Estimated by a model fitted to DFT

Q: What does ML-r2SCAN+rVV10 give for I4/mcm AgAuF4(110) on F-43m ScPtSb(110)?
A: The work of separation is 2.81 J m⁻².

Task: estimate the ML-r2SCAN+rVV10 result for Cu(001)/B-terminated MgB2(0001) (remark: this method has passed no lab check, and failed one on pairs that react).
Answer: work of separation 4.16 J m⁻²